- Sr2MgBiSb (Cmc21): ML-r²SCAN and r²SCAN+rVV10 low-frequency dielectric constant 15.4
- As4CdIn2Si (#121): ML-r²SCAN and r²SCAN+rVV10 low-frequency dielectric constant 14.7
- F6MgPd (#148): ML-DFT-r2SCAN low-frequency dielectric constant 4.95
- FeO6SbTa (#9): ML-r²SCANh low-frequency dielectric constant 18.2
- MnCuO3 (R3c): ML-r²SCAN+U and HSE06 low-frequency dielectric constant 18.8
- LuO3Sb (#73): ML-DFT-r2SCAN low-frequency dielectric constant 15.4
- Ge4KLaN8Si (#82): ML-DFT-r2SCAN low-frequency dielectric constant 13.8
- AlAs3O9 (#14): ML-DFT-r2SCAN low-frequency dielectric constant 6.30